Machine-learning estimates for materials that may not exist (not first-principles results):

According to ML-r2SCAN, Pt3In on GaAs(110) has an interface energy of 0.29 J/m².

At the ML-r2SCAN level, LaZn4/BeTe (110) shows an interface energy of -0.34 J/m².